Machine-learning estimates, not calculations

surrogate HSE06 predicts that C on Al's site next to interstitial vanadium (V, which isn't a vacancy) in theta-Al2O3 in C2/m has a binding energy of the complex (positive = bound) for C_Al′ + vanadium_i× → (C_Al–vanadium_i)′ of 3.41 eV.
surrogate HSE06 gives interstitial H beside substitutional Ga on the Si sublattice in α-quartz SiO2 an energy lowering upon pairing, Ga_Si(0) + H_i(+1) → Ga_Si–H_i(+1) of 0.66 eV.
estimated HSE06 gives a complex of a K atom occupying a Hf site and Zr substituting for Hf in monoclinic HfO2 a binding energy (positive if they attract) (between neutral defects) of 0.02 eV.
estimated HSE06 predicts that substitutional nitrogen on the oxygen sublattice beside iodine in place of one oxygen atom in bixbyite In2O3 has an association energy for I_O(+1) + N_O(+2) → I_O–N_O(+3) of -0.26 eV.
estimated HSE06 gives one Mg atom in place of a host Ga atom next to the Si_Sb substitutional defect in zinc-blende GaSb in F-43m a binding energy (Fermi level at mid-gap) of -0.24 eV.
surrogate HSE06 gives K on Ga's site next to S on N's site in wurtzite GaN a reaction energy gain for K_Ga(-1) + S_N(+1) → K_Ga–S_N(0) of 0.84 eV.
ML-predicted HSE06 predicts that one Si atom in place of a host W atom next to a single O atom replacing S in tungstenite (WS2) in P63/mmc has a binding energy associated with O_S(0) + Si_W(0) → O_S–Si_W(0) of 0.2 eV.
estimated HSE06 gives As on C's site next to Ga on Si's site in 4H-SiC in P63mc a binding energy (positive if they attract) (between neutral defects) of 3.48 eV.
ML-HSE06 gives the W_Si-Fe_i pair in orthorhombic Si2N2O a binding energy in the neutral charge state of 0.85 eV.
ML-estimated HSE06 predicts that the As-on-In substitution with one Ta atom in place of a host In atom as its nearest neighbour in zinc-blende InP has a binding energy (positive if they attract) (As_In(0) + Ta_In(0) → As_In–Ta_In(0)) of 0.37 eV.
ML-HSE06 predicts that a complex of gold substituting for silicon and a copper interstitial in silicon has a binding energy (positive if they attract) (Au_Si(-1) + Cu_i(+1) → Au_Si–Cu_i(0)) of 0.87 eV.
ML-estimated HSE06 predicts that a vacant As site paired with N at a site normally held by As at nearest-neighbour distance in zinc-blende AlAs has a binding energy (attraction positive) for N_As(0) + v_As(-1) → N_As–v_As(-1) of 0.29 eV.
surrogate HSE06 predicts that P substituting for O next to C on the Mg sublattice in MgO in Fm-3m has a binding energy for C_Mg(+2) + P_O(-1) → C_Mg–P_O(+1) of 4.08 eV.
estimated HSE06 gives the 1NN complex of an empty As lattice site with F at a site normally held by As in ZB GaAs a binding energy evaluated at mid-gap of 1.09 eV.
estimated HSE06 gives the Fe-on-Ga substitution in the first coordination shell of B on the Ga sublattice in beta-Ga2O3 in C2/m a binding energy (positive if they attract) (B_Ga(+1) + Fe_Ga(+1) → B_Ga–Fe_Ga(+2)) of -0.01 eV.
surrogate HSE06 gives N substituting for O next to a Li_i interstitial in monoclinic ZrO2 a binding energy (positive if they attract) (Fermi level at the conduction band's bottom) of 0.13 eV.
ML-predicted HSE06 predicts that the C_Y-C_i complex in C-type Y2O3 has a fixed-charge binding energy for C_Y(+1) + C_i(0) → C_Y–C_i(+1) of 2.98 eV.
surrogate HSE06 gives B on W's site next to Cl on Se's site in bulk 2H-WSe2 a pair binding energy for a Fermi level at the valence band's top of 0.75 eV.
ML-predicted HSE06 gives the nearest-neighbour pair of N substituting for As and Si on the B sublattice in zinc-blende BAs a defect-pair binding energy for N_As(0) + Si_B(+1) → N_As–Si_B(+1) of 0.62 eV.
ML-predicted HSE06 gives Na on Al's site next to interstitial vanadium (V, which isn't a vacancy) in wurtzite AlN in P63mc a binding energy (positive if they attract) (Na_Al(-1) + vanadium_i(+2) → Na_Al–vanadium_i(+1)) of 3.34 eV.
ML-predicted HSE06 gives the Nb_Hf-Y_Hf pair in hafnon, HfSiO4 a binding energy (positive if they attract) (Nb_Hf(-1) + Y_Hf(-1) → Nb_Hf–Y_Hf(-2)) of -0.26 eV.
ML-estimated HSE06 predicts that the first-neighbour pair formed by substitutional Mg on the Hf site and one O atom in an interstitial position in Hf0.5Zr0.5O2 in hafnia's polar orthorhombic form, with Hf and Zr in alternate (001) planes has a binding energy (positive if they attract) (Mg_Hf(-1) + O_i(+2) → Mg_Hf–O_i(+1)) of 1.67 eV.
estimated HSE06 predicts that N on O's site next to interstitial Cu in rutile GeO2 has a binding energy associated with N_O(-1) + Cu_i(+1) → N_O–Cu_i(0) of 1.12 eV.
estimated HSE06 predicts that a F_i interstitial beside zirconium in place of one molybdenum atom in 2H-MoS2 in P63/mmc has a binding energy of the -3 complex of -0.56 eV.